Machine-learning estimates, not calculations

With surrogate r2SCAN+rVV10, we obtain for P63/mmc Ti3AlC2(0001) on I-42d CuInS2(101) (remark: this method failed a lab check: work of separation) a work of separation of 3.56 J/m².
Calculations on the litharge-structured PbO(001)/Sr(111) interface with surrogate r2SCAN+rVV10 (remark: this method failed a lab check: a work of adhesion's change between two substrates) yield a work of separation of 0.43 J/m².
Calculations on hexagonal BN(0001) deposited on emplectite BiCuS2(001) with surrogate r2SCAN+rVV10 yield a work of separation of 0.32 J/m².
Calculations on delafossite PtCoO2(01-12) deposited on cubic SrTl(110) with surrogate r2SCAN+rVV10 yield a work of separation of 2.11 J/m².
Calculations on trigonal Ti3O(10-11) deposited on monoclinic TaAs2(20-1) with surrogate r2SCAN+rVV10 yield a work of separation of 3.45 J/m².
With surrogate r2SCAN+rVV10, we obtain for fluorite-type RaF2(111) deposited on cubic Si(111) a work of separation of 1.45 J/m².
With surrogate r2SCAN+rVV10, we obtain for tetragonal BaNb7O9(001) deposited on zircon-type HfSiO4(110) (remark: this method failed a lab check: work of separation) a work of separation of 0.93 J/m².
With surrogate r2SCAN+rVV10, we obtain for orthorhombic Mg2SiO4(101) deposited on tetragonal Ba2ZnN2(001) a work of separation of 1.73 J/m².
With surrogate r2SCAN+rVV10, we obtain for cubic YZn(111) deposited on orthorhombic Ti3B4(001) a work of separation of 2.55 J/m².
Calculations on Pm-3m ThRh3(100) on Pnma CaSc2O4(100) with surrogate r2SCAN+rVV10 (remark: this method failed a lab check: work of separation) yield a work of separation of 1.24 J/m².
Calculations on P-3m1 SrMg2N2(0001) on R-3m RbErO2(0001) with surrogate r2SCAN+rVV10 yield a work of separation of 0.22 J/m².
Calculations on bcc Mo(110) deposited on orthorhombic ZrSi(001) with surrogate r2SCAN+rVV10 yield a work of separation of 4.01 J/m².